Surrogate-model predictions

Formula	Theory	Remark	Work of separation W_sep [J/m2]
α-Ga(100) deposited on orthorhombic CuTe(001)	ML-r2SCAN+rVV10	-	0.44
cubic Ti₂C(111) deposited on hexagonal WS₂(0001)	ML-r2SCAN+rVV10	this method failed a lab check: work of separation	2.87
Pm-3m MgPd(110) on Pnma Nb2C(100)	ML-r2SCAN+rVV10	-	2.59
P6/mmm YCo5(10-10) on P4/nmm NdOCl(001)	ML-r2SCAN+rVV10	this method failed a lab check: work of separation	0.77
hexagonal Mg(101̄0) deposited on monoclinic Sc₂Si₂O₇(110)	ML-r2SCAN+rVV10	this method failed a lab check: work of separation	0.79
tetragonal Nb₄N₅(100) deposited on tetragonal TiSb₂(101)	ML-r2SCAN+rVV10	-	2.16
hexagonal La(0001) deposited on cubic Nb₃Sn(111)	ML-r2SCAN+rVV10	-	2.72
P42/mnm V8N(100) on Pna21 BiInO3(010)	ML-r2SCAN+rVV10	this method failed a lab check: work of separation	3.96
Pd(111) on TiC(001) (rock salt structure)	ML-r2SCAN+rVV10	this method has passed no lab check, and failed one on pairs that react	3.02
cubic ZrC(100) deposited on cubic LaSb(100)	ML-r2SCAN+rVV10	-	1.59
monoclinic NbAs₂(001) deposited on Td-WTe₂(001)	ML-r2SCAN+rVV10	-	1.09
orthorhombic PdSi(011) deposited on wurtzite-derived Zn₂PN₃(100)	ML-r2SCAN+rVV10	this method failed a lab check: work of separation	1.78
CrB-type TaB(001) deposited on rock-salt PaN(100)	ML-r2SCAN+rVV10	-	2.82
WC-type ZrTe(112̄0) deposited on cubic Ba₃SnO(111)	ML-r2SCAN+rVV10	-	1.74
CrB-type NiB(110) deposited on trigonal SiO₂(101̄0)	ML-r2SCAN+rVV10	this method failed a lab check: work of separation	1.96
Pm-3m TaIr3(111) on Fm-3m Cs2GeF6(111)	ML-r2SCAN+rVV10	this method failed a lab check: work of separation	0.36
P4/nmm SrTiN2(001) on P21/m HfSe3(001)	ML-r2SCAN+rVV10	-	0.81
C49 ZrSi₂(010) deposited on orthorhombic CrB(010)	ML-r2SCAN+rVV10	-	4.81
β-MoTe₂(001) deposited on orthorhombic BaCl₂(100)	ML-r2SCAN+rVV10	this method failed a lab check: work of separation	0.21
P-6m2 TaN(10-10) on Immm K2PtS2(011)	ML-r2SCAN+rVV10	this method failed a lab check: work of separation	0.56
hexagonal Pt₂Si₃(0001) deposited on cubic LaSn₃(111)	ML-r2SCAN+rVV10	-	2.09
ferroelectric orthorhombic ZrO₂(100) deposited on trigonal CdAs₂O₆(101̄0)	ML-r2SCAN+rVV10	-	2.61
orthorhombic VB(010) deposited on monoclinic HfS₃(001)	ML-r2SCAN+rVV10	this method failed a lab check: work of separation	2.53
hexagonal AuSn(0001) deposited on hexagonal Re(101̄1)	ML-r2SCAN+rVV10	-	3.34
cubic TiRu(110) deposited on tetragonal Ti₅Se₄(100)	ML-r2SCAN+rVV10	-	1.91
face-centered cubic Ni(110) deposited on monoclinic MoO₂(101̄)	ML-r2SCAN+rVV10	-	1.89
orthorhombic MgB₇(010) deposited on rhombohedral Ba₃Nb₂O₈(011̄2)	ML-r2SCAN+rVV10	-	1.77
bcc Na(111) deposited on hexagonal Mg(101̄1)	ML-r2SCAN+rVV10	-	0.73
Nb(110)/HfGeO₄(001) (scheelite type)	ML-r2SCAN+rVV10	this method failed a lab check: a work of adhesion's change between two substrates	2.98
cubic LaSb(100) deposited on hexagonal Nd(0001)	ML-r2SCAN+rVV10	-	1.44
CsCl-type TmTl(100) deposited on tetragonal W₂B(001)	ML-r2SCAN+rVV10	-	3.63
cubic Laves phase YNi₂(110) deposited on TaN(101̄1) (P6̄2m)	ML-r2SCAN+rVV10	-	3.67